Read every value below as a machine-learned estimate of what the stated method would give, not as a calculation or measurement. Some random noise has been added.

When one Co atom in place of a host Ge atom adjacent to an extra Mn atom between lattice sites in Ge is treated with ML-HSE06, the pair dissociation energy (energy needed to split the neutral pair into isolated neutral defects) is about 1.9 eV.
Method: ML-HSE06; property: neutral-pair binding energy (positive when the pair is more stable than its separate neutral parts); structure: a complex of an interstitial O atom and F at an interstitial site at nearest-neighbour separation in SiGe, ordered as zinc blende (the real alloy is random); value: about 0.8 eV.
Our ML-HSE06 estimate of the total binding energy (energy released on assembling the neutral cluster from isolated neutral defects) for a cluster of two Se and two As substituted next to a vacancy in silicon is about 9.0 eV.
According to ML-HSE06, the total association energy (energy released when the vacancy and all dopants come together, all species neutral) for the vacancy-centred Ga3AsV cluster in Si equals 5.5 eV.
